1. Mn3Ti7Co2 [R-3m]: ML-r2SCAN meta-GGA spin polarisation of current -6 %